{"formula": "a-Si23.3La8.5Mg1.8Ti1.8O64.7", "xc": "ML-r²SCAN+rVV10", "remark": "a learned potential made the glass", "formation energy [eV/atom]": -3.2}
{"formula": "ScSCl", "sg": "Pmmn", "case": "substitutional Zn on the Sc site (ZnSc)", "xc": "an ML model of the study of a defect (r²SCAN+rVV10, against HSE06's band edges)", "remark": "further charges may be stable", "defect's formation energy in mid-gap, under the growth that favours it [eV]": 1.0}
{"formula": "Tb9Sb5O5", "sg": "P4/n", "xc": "ML-HSE06", "remark": "4f levels left out", "predicted band gap [eV]": 0.0}
{"formula": "a-Si0.46Y0.38Mg0.16O1.65", "xc": "an ML model of a learned potential", "density [g/cm³]": 3.7}
{"formula": "Ho4CO4", "sg": "Cmc21", "xc": "ML-r2SCAN", "static dielectric constant": 17}
{"formula": "Ti alloyed with P (T = 850 K)", "xc": "ML-r2SCAN", "free energy of segregation to grain boundaries [eV]": -0.7}
{"formula": "BaZnTi2O6 (barium zinc titanium oxide)", "sg": "C2/c", "xc": "ML-r2SCAN", "static dielectric constant": 12}
{"formula": "amorphous La62Y38 oxide", "xc": "ML-r2SCAN", "remark": "a learned potential made the glass", "static dielectric constant": 23}
{"formula": "BaEuZn4P4", "sg": "P4/mmm", "xc": "ML-r2SCAN", "remark": "without LO-TO splitting", "highest zone-center phonon frequency [cm-1]": 319}
{"formula": "Fe3CoNi2Sb4Pd6", "sg": "P-62m", "xc": "ML-r2SCAN", "predicted band gap [eV]": 0.0}
{"formula": "Pm-3m TmMg(100) on P21212 As2SO6(001)", "xc": "ML-r²SCAN+rVV10 with HSE06 band edges", "remark": "this method failed a lab check; 4f levels left out", "electron barrier [eV]": 2.6}
{"formula": "HfMg3Hg3Te6S2", "sg": "P-4m2", "xc": "ML-r2SCAN", "mean lattice thermal conductivity with one isotope of each element at 300 K by the Boltzmann equation in r2SCAN [W/(m K)]": 0.8}
{"formula": "amorphous Hf70Ni30 oxide", "xc": "ML-r²SCAN with HSE06's shift", "remark": "a learned potential made the glass; this method failed a lab check", "predicted Tauc gap [eV]": 4.8}
{"formula": "Mg-Cd-Ga-Bi compound MgCdGa2Bi2", "sg": "P6/mmm", "xc": "ML-r2SCAN", "predicted band gap [eV]": 0.0}
{"formula": "1L-BiOCl/Mo(111) interface", "xc": "ML-r²SCAN+rVV10", "unrelaxed work of separation [J/m²]": 0.8}
{"formula": "monolayer ZrS2 on ZrSiTe", "xc": "ML-r²SCAN+rVV10 with HSE06 band edges", "remark": "this method failed a lab check", "electron barrier [eV]": 0.3}